These calculated values have been blurred a little, so none is exact

At the approximate r²SCAN level, Mn migration by the vacancy mechanism in TiC in Fm-3m (rock-salt, on Ti's site, paired with a vacancy of Ti) (remark: The search reached its limit of time before it had tried every likely hop, so a lower path is likelier than usual; The C atoms round a vacancy of Ti can bond to each other in many ways, of which a search meets only some) shows an E_m (3D) of 6.6 eV.
According to approximate r²SCAN, Vac_N-mediated P_N diffusion in β-Si3N4 (charge state +1) (remark: At the highest saddle the closed shell isn't the lowest electronic state) has a [0 0 1] migration barrier of 5.22 eV.
According to approximate r²SCAN, interstitial Ca (Ca_i) diffusion in zinc-blende ZnS (charge state +2) has an E_m (3D) of 0.6 eV.
According to approximate HSE, interstitial Hf (Hf_i) diffusion in rhombohedral YOF (charge state +2, unpaired electrons: 2) (remark: If the spin changes on the way, to 0 unpaired electrons, the barrier in r2SCAN could be as low as 3.91 eV) has a migration energy in the (0 0 1) plane of 4.43 eV.
At the approximate HSE level, interstitial K (K_i) diffusion in anatase TiO2 (charge state +1) shows an E_m (3D) of 0.84 eV.
At the approximate r²SCAN level, interstitial K (K_i) diffusion in fluorite-type CaF2 (charge state +1) shows an E_m (3D) of 2.4 eV.
At the approximate r²SCAN level, O migration by the interstitial mechanism in Ru in P63/mmc (hcp) shows a [0 0 1] migration barrier of 1.47 eV.
At the approximate HSE level, Vac_O-mediated Cl_O diffusion in rhombohedral AlLaO3 (charge state +3) (remark: The guest and the vacancy have formal charges of one sign, so they may repel, and be kept together only by the definition) shows an E_m (3D) of 1.24 eV.
According to approximate r²SCAN, interstitial Ti (Ti_i) diffusion in ordered zinc-blende GaInAs2 (charge state +2, unpaired electrons: 2) has a migration energy in the (0 0 1) plane of 1.13 eV.
According to approximate HSE, Co migration by the interstitial mechanism in Si2N2O in Cmc21 (orthorhombic, charge 0, unpaired electrons: 1) has a [0 0 1] migration barrier of 0.67 eV.
According to approximate HSE, Vac_O-mediated S_O diffusion in tetragonal SnO (charge state +2) has a migration energy in the (0 0 1) plane of 0.71 eV.
According to approximate HSE, interstitial N (N_i) diffusion in bulk 2H-WS2 (charge state -1) has a migration energy in the (0 0 1) plane of 2.89 eV.
According to approximate r²SCAN, Vac_C-mediated O_C diffusion in 4H-SiC (charge state +2) has a migration energy in the (0 0 1) plane of 4.09 eV.
According to approximate r²SCAN, interstitial F (F_i) diffusion in fcc Pt has an E_m (3D) of 1.05 eV.
At the approximate r²SCAN level, interstitial Ge (Ge_i) diffusion in zinc-blende GaP (charge state 0) shows an E_m (3D) of 0.77 eV.
At the approximate HSE level, Vac_Mg-mediated Cd_Mg diffusion in rock-salt MgO (charge state -2) shows an E_m (3D) of 1.8 eV.